ML estimates for possibly hypothetical materials (not calculations).

| formula | symmetry | theory | plasma energy ħω_p [eV] |
|---|---|---|---|
| Ca₃Fe₆Sn₂Bi₆Pb₆ | Cmcm, orthorhombic | ML-r2SCAN | 2.3 |